Approximate values: calculated results with some random noise added.

The ΔΦ<sub>Bn</sub> obtained with approximate HSE06 + spin-orbit coupling for interstitial P in the amorphous film of an a-Ti<sub>0.50</sub>Si<sub>0.50</sub>/Si contact (site 2, 1 Ti and 4 Si neighbors, sample 1) is about 0.12 eV.
For Hg-doped Ru at 600 K, we find the approximate r2SCAN meta-GGA free energy of solute segregation to grain boundaries to be about -0.70 eV.
Approximate r2SCAN meta-GGA | Sb in place of As at the interface of Al0.25Ga0.75As on GaAs(001) (0.78×10¹⁴ per cm²) | shift of the VBO and CBO (Al<sub>0.25</sub>Ga<sub>0.75</sub>As − GaAs) | 0.00 eV
Approximate HSE06 hybrid DFT puts the energy barrier for migration within the (0 0 1) plane for Si migration by the interstitial mechanism in WS2 (P63/mmc, bulk 2H, charge 0) at 0.75 eV.
The value we adopt for the approximate r²SCAN+rVV10 with HSE06 band edges valence band lineup (film measured from the substrate) of the ZrO<sub>2</sub> (100) (Pca2<sub>1</sub>)/Ba<sub>2</sub>HfS<sub>4</sub> (001) (I4/mmm) heterointerface is about -2.6 eV.
